# ML estimates for possibly hypothetical materials (not calculations)

[ML-r²SCAN+rVV10] amorphous Si21Ag4Se75 (remark: a learned potential made the glass): density = 3.88 g/cm³
[ML-r²SCAN+rVV10] amorphous Ni48Al36Nb16 oxide (remark: a learned potential made the glass): density = 4.51 g/cm³